Values estimated by a neural network for real and hypothetical materials (not first-principles results)

[ML-r²SCAN] ZnAlPSe (#31): hole-polaron binding energy E_b = 25.0 meV
[ML-r²SCAN] RbGd(SO4)2 (P2/c): hole-polaron binding energy E_b = 391 meV
[ML-r2SCAN+rVV10 and r2SCAN] CaLaAgSe2S (#62): hole-polaron binding energy E_b = 46 meV
[ML-r2SCAN+rVV10 and r2SCAN] Ba3SrSi2Te4SeS3 (#12): hole-polaron binding energy E_b = 46 meV
[ML-r²SCAN] Cu2InAlOS3 (#1): hole-polaron binding energy E_b = 50 meV
[ML-r²SCAN] Zn3Te9As6P2 (#144): hole-polaron binding energy E_b = 7.9 meV
[ML-r²SCAN] K6Mg2Zn4Se9 (#146): hole-polaron binding energy E_b = 91 meV
[ML-r²SCAN] ZnV2O6 (zinc metavanadate) (#12): hole-polaron binding energy E_b = 194 meV
[ML-r²SCAN] Ba2Ca4S3O9 (Cm): hole-polaron binding energy E_b = 259 meV
[ML-r²SCAN] Tl3Pa5O14 (#157): hole-polaron binding energy E_b = 209 meV
[ML-r2SCAN+rVV10 and r2SCAN] DyAgTe2 (#113): hole-polaron binding energy E_b = 14.6 meV
[ML-r²SCAN] Cu3CaCeSe4 (P-43m): hole-polaron binding energy E_b = 38 meV
[ML-r²SCAN] Zn3YLuO6 (#160): hole-polaron binding energy E_b = 264 meV
[ML-r²SCAN] monoclinic erbium oxide hydroxide: hole-polaron binding energy E_b = 298 meV
[ML-r²SCAN] Na2Ba2USe2S4 (#2): hole-polaron binding energy E_b = 90 meV
[ML-r²SCAN] CsSmO2 (#194): hole-polaron binding energy E_b = 265 meV
[ML-r²SCAN] DyBi2O4Br (#123): hole-polaron binding energy E_b = 126 meV
[ML-r²SCAN] K4CdIn4As4P2 (#15): hole-polaron binding energy E_b = 23.8 meV
[ML-r²SCAN] Ca6Si2Ge (#62): hole-polaron binding energy E_b = 18.3 meV
[ML-r2SCAN+rVV10 and r2SCAN] FrDySe2 (#166): hole-polaron binding energy E_b = 49 meV
[ML-r²SCAN] Sn2(PO4)Br (#40): hole-polaron binding energy E_b = 125 meV
[ML-r²SCAN] La2ZrNbSbO10 (#82): hole-polaron binding energy E_b = 346 meV
[ML-r²SCAN] Zn3Al2Se6 (R3): hole-polaron binding energy E_b = 49 meV
[ML-r²SCAN] ordered CdSe0.2S0.8 (#156): hole-polaron binding energy E_b = 50 meV
[ML-r²SCAN] Hf2N2Se (#194): hole-polaron binding energy E_b = 46 meV
[ML-r2SCAN+rVV10 and r2SCAN] BaSrZnAs2 (Ibam): hole-polaron binding energy E_b = 22.2 meV
[ML-r2SCAN+rVV10 and r2SCAN] BeCaSn2As4 (#82): hole-polaron binding energy E_b = 8.0 meV
[ML-r²SCAN] C9H10NO12Tb (P-4): hole-polaron binding energy E_b = 344 meV
[ML-r²SCAN] TeS2 (P-3m1): hole-polaron binding energy E_b = 34 meV
[ML-r²SCAN] Ra5CaO6 (#12): hole-polaron binding energy E_b = 226 meV
[ML-r²SCAN] La2S5 (#60): hole-polaron binding energy E_b = 52 meV
[ML-r2SCAN+rVV10 and r2SCAN] Mg4In9PSe8S12 (P1): hole-polaron binding energy E_b = 60 meV